Estimates from a network trained on simulations for materials that may not exist (not calculations).

Compound; Space group; Theory; Lowest plasmon [eV]
Ca8Sc7Rh6Au6; P-31m; ML-r2SCAN; 10.7